Machine-learning estimates for real and hypothetical materials

At the ML-DFT-r2SCAN level, a (100) slab of orthorhombic Rb₂In₂SnO₆ [Aem2] (from the bulk band edges) shows an ionization potential (IP) of 3.92 eV.

According to an ML model of the study of adsorption in HSE06+D4 (starting from r2SCAN's structures), the (01-18) surface of Li12Cd6In [R-3] has a H* adsorption energy ΔE_ads (hybrid DFT, HSE06+D4) of -0.59 eV.

According to ML-PBEsol with spin–orbit coupling, ZrS [Pnma] has a ρ(300 K) of 56 μΩ·cm.

According to ML-r2SCAN+rVV10, amorphous potassium silicon phosphorus lanthanum oxide (Si/(K+Si+P+La) = 0.42, P/(K+Si+P+La) = 0.1, La/(K+Si+P+La) = 0.05) (remark: a learned potential made the glass) has a Young's modulus of elasticity of 35.3 GPa.

According to ML-r2SCAN+rVV10, amorphous S-Ge-Se-Sb (18 at.% Ge, 17 at.% Se and 7 at.% Sb, balance S) (remark: a learned potential made the glass) has a Young's modulus of elasticity of 13.5 GPa.

According to ML-DFT-HSE06, amorphous Se63Y25Ti12 oxynitride with 28% N (remark: a learned potential made the glass) has an estimated bandgap energy with band tails included of 3.21 eV.

At the ML-HSE06 with spin–orbit coupling level, the interface of GaSb₀.₅P₀.₅ with AlSb₀.₉₃₇₅As₀.₀₆₂₅, (001) orientation, at the in-plane lattice constant of InP (remark: this method failed a lab check) shows a valence-band edge of GaP₀.₅Sb₀.₅ above that of AlAs₀.₀₆₂₅Sb₀.₉₃₇₅ of -0.05 eV.

According to ML-DFT-r2SCAN, PdCoO2 on α-Ga2O3(0001) has an interfacial energy γ of 0.08 J/m^2.

At the ML-DFT-r2SCAN level, rhombohedral AlRu₂Si₂ [R3̄m] shows a shear modulus of 80 GPa.

According to ML-DFT-r2SCAN, triclinic C₁₃H₁₈O₂ [P1̄] has a conduction-band effective mass of 7.6 m0.

According to ML-G0W0 with spin-orbit coupling, monoclinic Sr₆Ca₉Te₅O₃₀ [P2₁/c] has an estimated energy band gap of 5.56 eV.

According to ML-DFT-r2SCAN, a (100) slab of orthorhombic MoNBr₂ [Ama2] has an ionization potential (IP) of 6.32 eV.